{"compound": "Fm-3m BaSe(100) on I4mm Pb2ZrTiO6(110) [perovskite (100)]", "method": "ML-r2SCAN+rVV10 with HSE06 band edges", "ΔEv (BaSe relative to Pb2ZrTiO6) [eV]": 1.21}
{"compound": "P4/nmm LaOCl(001) on F-43m GaN(110)", "method": "ML-r2SCAN+rVV10 with HSE06 band edges", "ΔEv (LaOCl relative to GaN) [eV]": -1.76}
{"compound": "Fm-3m MnSe(100) on P-4m2 AlGaAs2(100) [zincblende (110)]", "method": "ML-r2SCAN+rVV10 with HSE06 band edges", "ΔEv (MnSe relative to AlGaAs2) [eV]": -0.32}
{"compound": "Fm-3m NiO(100) on Pm-3m KZnF3(100)", "method": "ML-r2SCAN+rVV10 with HSE06 band edges", "ΔEv (NiO relative to KZnF3) [eV]": 2.41}
{"compound": "Fm-3m Mg2Si(110) on P63/mmc BaAgSb(10-12)", "method": "ML-r2SCAN+rVV10 with HSE06 band edges", "ΔEv (Mg2Si relative to BaAgSb) [eV]": -0.34}
{"compound": "I4/mmm Rb2HgO2(001) on P41212 TeO2(101)", "method": "ML-r2SCAN+rVV10 with HSE06 band edges", "ΔEv (Rb2HgO2 relative to TeO2) [eV]": 1.84}
{"compound": "P-3m1 Nd2O3(0001) on Pn-3m Cu2O(111)", "method": "ML-r2SCAN+rVV10 with HSE06 band edges", "remark": "4f levels left out", "ΔEv (Nd2O3 relative to Cu2O) [eV]": -1.92}
{"compound": "Pn-3m SiC2N4(100) on P-4m2 InGaAs2(112) [zincblende (110)]", "method": "ML-r2SCAN+rVV10 with HSE06 band edges", "ΔEv (SiC2N4 relative to InGaAs2) [eV]": -2.07}
{"compound": "I4/mmm K2MgH4(001) on Fd-3m Si(110)", "method": "ML-r2SCAN+rVV10 with HSE06 band edges", "ΔEv (K2MgH4 relative to Si) [eV]": -0.15}
{"compound": "F-43m GaAs(110) on P-3m1 MgAl2C2(0001)", "method": "ML-r2SCAN+rVV10 with HSE06 band edges", "ΔEv (GaAs relative to MgAl2C2) [eV]": -0.09}
{"compound": "Fd-3m ZnAl2O4(111) on I-42d CuInSe2(101)", "method": "ML-r2SCAN+rVV10 with HSE06 band edges", "ΔEv (ZnAl2O4 relative to CuInSe2) [eV]": -2.34}
{"compound": "P-3m1 Pr2O2S(0001) on C2/m Ga2O3(100)", "method": "ML-r2SCAN+rVV10 with HSE06 band edges", "remark": "4f levels left out", "ΔEv (Pr2O2S relative to Ga2O3) [eV]": 1.51}